Estimates from a network trained on simulations (not calculations).

Calculations on largely disordered BeTa on amorphous HfO2 with 4.5 O/nm² between them with ML-DFT-r2SCAN (remark: a learned potential made the glass; this method failed a lab check) yield an effective gate work function φm,eff of 3.76 eV.

Calculations on a largely disordered BeLu gate electrode on a-HfSiO₄, with 7 interfacial O atoms per nm² with ML-DFT-r2SCAN (remark: a learned potential made the glass; this method failed a lab check) yield an effective gate work function φm,eff of 3.60 eV.

With ML-DFT-r2SCAN, we obtain for a crystalline W₃VN₄ gate electrode on a-ZrO₂, with 4.5 interfacial O atoms per nm² (remark: a learned potential made the glass; this method failed a lab check) an effective gate work function φm,eff of 4.65 eV.

With ML-DFT-r2SCAN, we obtain for Ta3Cu on amorphous Al2O3 (remark: a learned potential made the glass; this method failed a lab check) an effective gate work function φm,eff of 3.92 eV.

With ML-DFT-r2SCAN, we obtain for a crystalline PtN gate electrode on a-HfO₂ (remark: a learned potential made the glass; this method failed a lab check) an effective gate work function φm,eff of 4.78 eV.

With ML-DFT-r2SCAN, we obtain for crystalline Ta3Hf on amorphous HfSiO4 (remark: a learned potential made the glass; this method failed a lab check) an effective gate work function φm,eff of 4.05 eV.

Calculations on a TiSi₃ gate electrode on a-HfSiO₄ with ML-DFT-r2SCAN (remark: a learned potential made the glass; this method failed a lab check) yield an effective gate work function φm,eff of 4.26 eV.

With ML-DFT-r2SCAN, we obtain for a crystalline HfNb gate electrode on a-Al₂O₃ (remark: a learned potential made the glass; this method failed a lab check) an effective gate work function φm,eff of 3.68 eV.

Calculations on Cd3Fe on amorphous HfO2 with ML-DFT-r2SCAN (remark: a learned potential made the glass; this method failed a lab check) yield an effective gate work function φm,eff of 3.81 eV.

Calculations on an Au₃W gate electrode on a-SiO₂ with ML-DFT-r2SCAN (remark: a learned potential made the glass; this method failed a lab check) yield an effective gate work function φm,eff of 4.57 eV.

With ML-DFT-r2SCAN, we obtain for a crystalline Ta₃MoC₄ gate electrode on a-Al₂O₃, with 2 interfacial O atoms per nm² (remark: a learned potential made the glass; this method failed a lab check) an effective gate work function φm,eff of 4.94 eV.

Calculations on an Al₃Co gate electrode on a-ZrO₂ with ML-DFT-r2SCAN (remark: a learned potential made the glass; this method failed a lab check) yield an effective gate work function φm,eff of 3.65 eV.

Calculations on largely disordered Hf3Cr on amorphous Al2O3 with ML-DFT-r2SCAN (remark: a learned potential made the glass; this method failed a lab check) yield an effective gate work function φm,eff of 3.57 eV.

With ML-DFT-r2SCAN, we obtain for a crystalline MoZrN₂ gate electrode on a-ZrO₂, with 7 interfacial O atoms per nm² (remark: a learned potential made the glass; this method failed a lab check) an effective gate work function φm,eff of 4.76 eV.

With ML-DFT-r2SCAN, we obtain for Pt3La on amorphous SiO2 (remark: a learned potential made the glass; this method failed a lab check) an effective gate work function φm,eff of 3.74 eV.

Calculations on a LuGa gate electrode on a-ZrO₂ with ML-DFT-r2SCAN (remark: a learned potential made the glass; this method failed a lab check) yield an effective gate work function φm,eff of 3.60 eV.

With ML-DFT-r2SCAN, we obtain for a Hf₃V gate electrode on a-ZrO₂ (remark: a learned potential made the glass; this method failed a lab check) an effective gate work function φm,eff of 3.71 eV.

With ML-DFT-r2SCAN, we obtain for a crystalline Ag₃Pt gate electrode on a-HfO₂ (remark: a learned potential made the glass; this method failed a lab check) an effective gate work function φm,eff of 4.68 eV.

With ML-DFT-r2SCAN, we obtain for a crystalline Mo₃Zn gate electrode on a-ZrO₂ (remark: a learned potential made the glass; this method failed a lab check) an effective gate work function φm,eff of 3.96 eV.

Calculations on a ZnSi gate electrode on a-ZrO₂ with ML-DFT-r2SCAN (remark: a learned potential made the glass; this method failed a lab check) yield an effective gate work function φm,eff of 3.92 eV.

With ML-DFT-r2SCAN, we obtain for a Mg₃La gate electrode on a-HfSiO₄ (remark: a learned potential made the glass; this method failed a lab check) an effective gate work function φm,eff of 3.62 eV.

With ML-DFT-r2SCAN, we obtain for Ti3In on amorphous ZrO2 with 2 O/nm² between them (remark: a learned potential made the glass; this method failed a lab check) an effective gate work function φm,eff of 3.68 eV.

Calculations on an AgTi gate electrode on a-ZrO₂, with 7 interfacial O atoms per nm² with ML-DFT-r2SCAN (remark: a learned potential made the glass; this method failed a lab check) yield an effective gate work function φm,eff of 3.85 eV.

Calculations on a PtV gate electrode on a-ZrO₂, with 2 interfacial O atoms per nm² with ML-DFT-r2SCAN (remark: a learned potential made the glass; this method failed a lab check) yield an effective gate work function φm,eff of 4.32 eV.